# Approximate values from a learned model

Task: estimate the ML-LDA result for V_Ca× in CaLi2Ge2 [I4/mmm] (μ_Ca at the Ca-rich limit).
Answer: E_f 3.19 eV

Task: estimate the ML-r²SCAN result for V_Ti× in titanium diboride [P6/mmm] (μ_Ti at the Ti-rich limit).
Answer: E_f 5.44 eV

Task: estimate the ML-r2SCAN+rVV10 result for a neutral S vacancy in MgZn3S4 [Pmn21] (S-rich).
Answer: E_f 4.17 eV

Q: What does ML-r²SCAN give for V_Ag× in TiAg3 [Pnma] (μ_Ag at the Ag-rich limit)?
A: The E_f is 1.05 eV.